Values estimated by a neural network for known or invented materials

ML-r2SCAN, quasi-harmonic to first order run on orthorhombic Sc2Co3 (space group Cmce) finished: average linear CTE at 300 K (r2SCAN) = 10.9 10⁻⁶/K
ML-r2SCAN, quasi-harmonic to first order run on trigonal CrNiSb2 (space group P-3m1) finished: average linear CTE at 300 K (r2SCAN) = 13.0 10⁻⁶/K
ML-r2SCAN run on Hf4N5 (space group P4/m) finished: orientation-averaged linear expansion coefficient α(300 K) = 6.5 10⁻⁶/K
ML-r2SCAN, quasi-harmonic to first order run on orthorhombic Ti5Ni5As4P6 (space group Pnma) finished: average linear CTE at 300 K (r2SCAN) = 10.9 10⁻⁶/K